orthorhombic PtGe₂(110)/tetragonal Ba₂SnO₄(001) stack
functional: ML-r2SCAN+rVV10
dipole-induced potential shift at the interface: 2.99 eV

monoclinic ZrTe₃(001)/cubic HfO₂(111) stack
functional: ML-r2SCAN+rVV10
dipole-induced potential shift at the interface: -0.34 eV

cubic CdS(110)/trigonal ZrS₂(0001) stack
functional: ML-r2SCAN+rVV10
dipole-induced potential shift at the interface: 0.18 eV

Fm-3m CsH(111) on Pmn21 Ag3AsS4(010)
functional: ML-r2SCAN+rVV10
dipole-induced potential shift at the interface: -2.17 eV

tetragonal Cu₂HgSiTe₄(001)/orthorhombic Te₂SO₇(110) stack, coincidence cell 3
functional: ML-r2SCAN+rVV10
dipole-induced potential shift at the interface: -0.50 eV

orthorhombic NiFe₂O₄(100) [spinel (110)]/trigonal La₂O₃(0001) stack
functional: ML-r2SCAN+rVV10
dipole-induced potential shift at the interface: 1.41 eV

trigonal CaMg₂Sb₂(0001)/cubic Li₂S(111) stack
functional: ML-r2SCAN+rVV10
dipole-induced potential shift at the interface: 1.13 eV

tetragonal CuAl₂(101)/cubic InP(111)A stack, coincidence cell 3
functional: ML-r2SCAN+rVV10
dipole-induced potential shift at the interface: 0.15 eV

F-43m ErNiSb(110) on Fddd BaAu2P4(001)
functional: ML-r2SCAN+rVV10
dipole-induced potential shift at the interface: -0.96 eV

cubic LaPd₃(100)/chalcopyrite-type ZnSnSb₂(100) stack, coincidence cell 3
functional: ML-r2SCAN+rVV10
dipole-induced potential shift at the interface: 0.32 eV

monoclinic Ca₃V₂O₈(100)/tetragonal AgYTe₂(001) stack
functional: ML-r2SCAN+rVV10
dipole-induced potential shift at the interface: -0.97 eV

R-3m RbPrSe2(0001) on Pna21 CdP2(100)
functional: ML-r2SCAN+rVV10
dipole-induced potential shift at the interface: -2.22 eV

tetragonal LiOH(001)/cubic ZnS(100) stack
functional: ML-r2SCAN+rVV10
dipole-induced potential shift at the interface: -2.56 eV

3C-Ag(111)/cubic Rb₂PtCl₆(111) stack, coincidence cell 3
functional: ML-r2SCAN+rVV10
dipole-induced potential shift at the interface: -0.50 eV

R-3c CaCO3(10-14) on F-43m GaN(110), fit 2
functional: ML-r2SCAN+rVV10
dipole-induced potential shift at the interface: -0.88 eV

Fm-3m Ni(110) on F-43m GaAs(110)
functional: ML-r2SCAN+rVV10
dipole-induced potential shift at the interface: -0.26 eV